# ML estimates for materials that may not exist

| formula | space group | system | method | remark | result |
|---|---|---|---|---|---|
| Fm-3m BaF2(110) on I4/mmm NbGa3(101) | - | - | ML-r²SCAN+rVV10 | this method failed a lab check | work of separation W_sep 0.67 J m⁻² |
| Rh3(SbO4)(VO4)2 | Cmme | - | ML-r2SCAN | - | compression modulus 209 GPa |
| Y2Th2O7 | Fd-3m, No. 227 | (331) facet | ML-r²SCAN+rVV10 | - | surface energy σ 1.22 J m⁻² |
| SrMg11Cu | C2/m | - | ML-r2SCAN | - | formation energy -0.02 eV per atom |